Machine-learning estimates, not calculations

Compound  Space group  Case  Method  Remark  Result
2H-AlN  -  As_N-W_Al complex  surrogate HSE06  shallow levels aren't counted  energy of the +3/+2 transition above the valence band top 1.6 eV
cubic In2O3  -  substitutional As on the O sublattice paired with substitutional Ga on the O sublattice  ML-HSE06  shallow levels aren't counted  (+8/+4) level measured from the valence band maximum 0.47 eV
4H-SiC  -  1NN complex of substitutional Sb on the Si site with one P atom in place of a host C atom  estimated HSE06  shallow levels aren't counted  +2/0 level, VBM-referenced 2.68 eV
silicon  -  extra H atom between lattice sites as a nearest neighbour of an interstitial Cr atom  ML-HSE06  shallow levels aren't counted  ε(+1/0) − E_V 0.24 eV
β-Si3N4  -  S on N's site next to Y on Si's site  ML-predicted HSE06  shallow levels aren't counted  energy of the +1/0 transition above the valence band top 0.58 eV
α-Al2O3  R-3c  first-neighbour pair formed by the Si-on-Al substitution and Te on the O sublattice  ML-predicted HSE06  shallow levels aren't counted  ε(+3/+2) referenced to the valence band edge 1.29 eV
MgO  Fm-3m  As_O-Be_Mg pair  estimated HSE06  shallow levels aren't counted  location of ε(+3/+1) above the valence band edge 1.54 eV
Hf0.5Zr0.5O2 in hafnia's polar orthorhombic form, with Hf and Zr in alternate (001) planes  -  1NN complex of the V_Zr defect with the Fe_i defect  ML-estimated HSE06  shallow levels aren't counted  location of ε(0/-1) above the valence band edge 1.7 eV
InGaZnO4  P2/m  nearest-neighbor pair of lanthanum at a gallium site and substitutional boron on the zinc sublattice, an ordered alloy  ML-predicted HSE06  shallow levels aren't counted  +2/+1 level, VBM-referenced 0.23 eV
diamond  -  N on C's site next to Sb on C's site  ML-estimated HSE06  shallow levels aren't counted  +1/0 level, VBM-referenced 2.87 eV
hexagonal La2O3  -  S on O's site next to interstitial C  ML-HSE06  shallow levels aren't counted  ε(+6/+4) above the valence band maximum 1.32 eV
monoclinic HfO2  -  nearest-neighbor pair of a N_i interstitial and an extra, interstitial Cu atom  ML-HSE06  shallow levels aren't counted  (+2/+1) level measured from the valence band maximum 2.17 eV
α-quartz SiO2  -  Nb_Si substitutional defect with the Li interstitial as its nearest neighbour  surrogate HSE06  shallow levels aren't counted  ε(-1/-2) − E_V 7.54 eV
beta-Ga2O3  -  one Sr atom in place of a host Ga atom immediately neighbouring Be substituting for Ga  ML-estimated HSE06  shallow levels aren't counted  transition level above valence band (-1/-2) 1.91 eV
zinc-blende BAs  -  Fe substituting for B and substitutional Al on the B site side by side  surrogate HSE06  shallow levels aren't counted  transition level above valence band (+1/-1) 0.72 eV
baddeleyite (ZrO2)  -  Te at an O site beside La replacing a Zr atom  surrogate HSE06  shallow levels aren't counted  -1/-2 thermodynamic level (from VBM) 5.17 eV